crystal	symmetry	theory	result
La8CAs3S3	R-3m	ML-r²SCAN	Re(ε) at 633 nm 5
Al₄Gd₃LaS₁₆	C222	ML-r²SCAN	maximum ωLO(Γ) 535 cm^-1
Y3Cu2In4	P-31m	ML-r²SCAN	current spin polarization 3 %
Ga₃Ni₄Ti	P4/mmm	ML-r²SCAN	Poisson ratio (ν) 0.35